Machine-learning estimates, not calculations

Crystal  Space group  Case  Method  Remark  Result
HfSiO4  I41/amd  F on O's site next to Y on Si's site  ML-estimated HSE06  shallow levels aren't counted  transition level below conduction band (+2/+1) 6.94 eV
hafnium oxide HfO2  Pca2_1, No. 29  lutetium–vacancy defect pair (Lu_Hf–V_Hf)  estimated HSE06  shallow levels aren't counted  transition level above valence band (-3/-5) 2.18 eV